# Values estimated by a neural network for real and hypothetical materials

ML-r2SCAN with HSE06 band edges predicts that a vacant oxygen site (Va_{O}) in SrSO₃ (space group P2₁/m, No. 11) (remark: further charges may be stable) has a (0/+) defect level above the top of the valence band of 2.07 eV.

ML-r2SCAN with hybrid band edges gives a 1L-MoTe₂ channel with an amorphous Si₀.₈Nb₀.₂O₂.₁ dielectric (remark: a learned potential made the glass; this method failed a lab check) a conduction band lineup (insulator measured from the semiconductor) of 0.98 eV.